{"formula": "SrCa(SO4)2", "sg": "Amm2, orthorhombic", "case": "temperature: 300 K", "xc": "ML-r²SCAN", "k_L (no isotope scattering) [W/mK]": 1.93}
{"formula": "Ga2RbS3", "sg": "C2/m, monoclinic", "xc": "ML-r²SCAN+rVV10", "isotropic average of the lattice thermal conductivity tensor at 300 K without isotopic disorder (phonon Boltzmann equation, r2SCAN meta-GGA) [W/mK]": 1.29}
{"formula": "C5H9N9", "sg": "P2_1/m, monoclinic", "xc": "ML-r²SCAN", "isotropic average of the lattice thermal conductivity tensor at 300 K without isotopic disorder (phonon Boltzmann equation, r2SCAN meta-GGA) [W/mK]": 1.86}
{"formula": "ordered SnTe0.5Se0.5", "sg": "R3m, rhombohedral", "case": "temperature: 300 K", "xc": "ML-r²SCAN+rVV10", "k_L (no isotope scattering) [W/mK]": 1.18}
{"formula": "CaAgAuSeS", "sg": "P-3m1", "case": "at 300 K", "xc": "ML-r²SCAN+rVV10", "k_L (no isotope scattering) [W/mK]": 0.73}
{"formula": "AlSnO3(OH)", "sg": "P2_1/c, monoclinic", "case": "temperature: 300 K", "xc": "ML-r²SCAN", "k_L (no isotope scattering) [W/mK]": 15.1}
{"formula": "SrZnSiO4·H2O", "sg": "Cc, monoclinic", "xc": "ML-r²SCAN", "isotropic average of the lattice thermal conductivity tensor at 300 K without isotopic disorder (phonon Boltzmann equation, r2SCAN meta-GGA) [W/mK]": 3.00}
{"formula": "CuAuInAlSe4", "sg": "P2_12_12_1, orthorhombic", "case": "temperature: 300", "xc": "ML-r²SCAN", "isotropic average of the lattice thermal conductivity tensor at 300 K without isotopic disorder (phonon Boltzmann equation, r2SCAN meta-GGA) [W/mK]": 0.68}
{"formula": "BaCrP2O7", "sg": "P-1", "case": "at 300 K", "xc": "ML-r²SCAN+U", "k_L (no isotope scattering) [W/mK]": 1.82}
{"formula": "K3MgMn2AsSeO7", "sg": "Pc, monoclinic", "xc": "ML-r²SCAN", "isotropic average of the lattice thermal conductivity tensor at 300 K without isotopic disorder (phonon Boltzmann equation, r2SCAN meta-GGA) [W/mK]": 0.84}
{"formula": "Li3Zn(CO3)(PO4)", "sg": "P2_1/m, monoclinic", "case": "temperature: 300 K", "xc": "ML-r²SCAN+U", "k_L (no isotope scattering) [W/mK]": 2.72}
{"formula": "Li4RaBi2", "sg": "R-3m, rhombohedral", "xc": "ML-r²SCAN+rVV10", "isotropic average of the lattice thermal conductivity tensor at 300 K without isotopic disorder (phonon Boltzmann equation, r2SCAN meta-GGA) [W/mK]": 2.57}